# Output of a DFT surrogate for known or invented materials (not simulated directly)

Calculations on Zn in Ta at 450 K with ML-r2SCAN meta-GGA yield a free energy of segregation to grain boundaries of -0.79 eV.
With ML-r2SCAN meta-GGA, we obtain for the Ni(O) alloy at 900 K a free energy of segregation to grain boundaries of -1.26 eV.